Crystal	Method	Φ_Bn [eV]
interface between Cu₃Au(111) and tungsten trioxide (1̄01)	ML-r2SCAN+rVV10 with HSE06 band edges	0.0
interface between copper(001) and lanthanum oxyorthosilicate (1̄01)	ML-r2SCAN+rVV10 with HSE06 band edges	2.6
interface between titanium aluminide (101) and barium oxide (001)	ML-r2SCAN+rVV10 with HSE06 band edges	0.1
interface between nickel(111) and niobium pentoxide (110)	ML-r2SCAN+rVV10 with HSE06 band edges	1.1
interface between cadmium(0001) and zinc aluminate (001)	ML-r2SCAN+rVV10 with HSE06 band edges	2.3
interface between aluminum(001) and magnesium orthosilicate (100)	ML-r2SCAN+rVV10 with HSE06 band edges	2.7
interface between antimony(0001) and thorium dioxide (110)	ML-r2SCAN+rVV10 with HSE06 band edges	4.6
Ta(110) on Si3N4(0001) (β-silicon nitride structure)	ML-r2SCAN+rVV10 with HSE06 band edges	3.5
interface between zinc(0001) and magnesium aluminate (001)	ML-r2SCAN+rVV10 with HSE06 band edges	3.2
interface between CuZn(110) and lanthanum aluminate (112̄0)	ML-r2SCAN+rVV10 with HSE06 band edges	1.6
interface between rhodium(111) and strontium hafnate (001)	ML-r2SCAN+rVV10 with HSE06 band edges	2.5
interface between copper(001) and calcium oxide (001)	ML-r2SCAN+rVV10 with HSE06 band edges	2.6
Ni(001) on BaO(001) (rock salt structure)	ML-r2SCAN+rVV10 with HSE06 band edges	1.1
Pt(111) on Zr-ended CaZrO3(010) (orthorhombic perovskite structure)	ML-r2SCAN+rVV10 with HSE06 band edges	3.1
interface between silver(001) and strontium fluoride (110)	ML-r2SCAN+rVV10 with HSE06 band edges	4.0
interface between tin(100) and sodium tantalate (010)	ML-r2SCAN+rVV10 with HSE06 band edges	0.4